Machine-learning estimates for real and hypothetical materials

With ML-r2SCAN+U+rVV10, we obtain for monoclinic iron copper bromide Fe2CuBr8 (C2/m) an energy separation to the next conduction band of the same spin of 0.7 eV. With ML-r2SCAN, we obtain for tetragonal LiCeOSe (P4/nmm) an energy separation to the next conduction band of the same spin of 0.0 eV.